Surrogate-model predictions

- Hf(0001)/ZrO2(001) (tetragonal zirconia structure) stack: ML-predicted r2SCAN+rVV10 (remark: this method failed a lab check: a work of adhesion's change between two substrates) interfacial cleavage energy 2.6 J m-2
- P63/mmc Ti(10-10) on Pm-3m Ba3SnO(111): ML-predicted r2SCAN+rVV10 work of separation (WoS) 2.25 J m-2
- Al(111)/K2SnCl6(110) stack: ML-predicted r2SCAN+rVV10 (remark: this method failed a lab check: work of separation) work of separation (WoS) 0.58 J m-2
- AgMg(110)/Mg-terminated KMgF3(001) (cubic perovskite structure) stack: ML-predicted r2SCAN+rVV10 (remark: this method failed a lab check: a work of adhesion's change between two substrates) interfacial cleavage energy 0.59 J m-2
- Pnma PrScO3(100) on P2/c GdTaO4(001): ML-predicted r2SCAN+rVV10 work of separation (WoS) 1.91 J m-2
- NbRu(101)/GaAs(110) stack: ML-predicted r2SCAN+rVV10 (remark: this method failed a lab check: work of separation) work of separation (WoS) 2.46 J m-2
- CoSi(110)/CoGe2(110) stack: ML-predicted r2SCAN+rVV10 work of separation (WoS) 3.13 J m-2
- hexagonal Co(0001)/NiGe(001) stack: ML-predicted r2SCAN+rVV10 work of separation (WoS) 2.97 J m-2
- Ni(001)/C-terminated W2C(110) (ζ-Fe2N structure) stack: ML-predicted r2SCAN+rVV10 (remark: this method has passed no lab check, and failed one on pairs that react) interfacial cleavage energy 3.78 J m-2
- AlGaN2(010) [wurtzite (10-10)]/BiGaO3(001) stack: ML-predicted r2SCAN+rVV10 work of separation (WoS) 1.37 J m-2
- HfTe5(010)/Hf5Ge3(0001) stack: ML-predicted r2SCAN+rVV10 work of separation (WoS) 1.76 J m-2
- HoAs(100)/DyNiSb(100) stack: ML-predicted r2SCAN+rVV10 (remark: this method failed a lab check: work of separation) work of separation (WoS) 1.57 J m-2
- Pnma TiSi(110) on P63/mcm Ti5Si3(10-10): ML-predicted r2SCAN+rVV10 work of separation (WoS) 4.32 J m-2
- TiAl3(101)/YCuS2(100) stack: ML-predicted r2SCAN+rVV10 (remark: this method failed a lab check: work of separation) work of separation (WoS) 1.39 J m-2
- CuPd(110)/Ti2N(111) (anti-rutile structure) stack: ML-predicted r2SCAN+rVV10 (remark: this method has passed no lab check, and failed one on pairs that react) interfacial cleavage energy 3.31 J m-2
- Ni3Se2(01-12)/monoclinic Ga2O3(100) stack: ML-predicted r2SCAN+rVV10 (remark: this method failed a lab check: work of separation) work of separation (WoS) 0.32 J m-2
- Pd(001)/SrF2(110) (fluorite structure) stack: ML-predicted r2SCAN+rVV10 (remark: this method failed a lab check: a work of adhesion's change between two substrates) interfacial cleavage energy 0.64 J m-2
- P63/mmc NiSb(10-10) on P42/mnm RuO2(110): ML-predicted r2SCAN+rVV10 work of separation (WoS) 1.15 J m-2
- Pm-3m ScPt(110) on Imm2 Cu2GeTe3(121): ML-predicted r2SCAN+rVV10 work of separation (WoS) 1.74 J m-2
- CuAu(101)/Al-terminated Ti2AlC(0001) (211 MAX structure) stack: ML-predicted r2SCAN+rVV10 (remark: this method has passed no lab check, and failed one on pairs that react) interfacial cleavage energy 2.84 J m-2
- Pm-3n Mo3Si(110) on P63/mmc Re(0001): ML-predicted r2SCAN+rVV10 work of separation (WoS) 5.1 J m-2
- Mg(0001)/BaF2(110) (fluorite structure) stack: ML-predicted r2SCAN+rVV10 (remark: this method failed a lab check: a work of adhesion's change between two substrates) interfacial cleavage energy 0.35 J m-2
- TiSe2(0001)/Ag3Sn(001) stack: ML-predicted r2SCAN+rVV10 work of separation (WoS) 0.69 J m-2
- MoSi2(001)/RbLuS2(10-11) stack: ML-predicted r2SCAN+rVV10 (remark: this method failed a lab check: work of separation) work of separation (WoS) 0.33 J m-2